Estimated by a model fitted to DFT

According to ML-estimated r2SCAN+rVV10, P6222 NbGe2(0001) on F-43m GaN(110) (remark: this method failed a lab check: work of separation) has a separation work of 2.05 J/m2.
According to ML-estimated r2SCAN+rVV10, cubic ScSe(100) with an orthorhombic Co2Si(001) overlayer has a separation work of 2.08 J/m2.
At the ML-estimated r2SCAN+rVV10 level, P21/c Co2Al9(101) on Im-3m Nb(111) shows a separation work of 4.09 J/m2.
According to ML-estimated r2SCAN+rVV10, rhombohedral CaCN2(01-12) with an ε-GaSe(0001) overlayer has a separation work of 0.28 J/m2.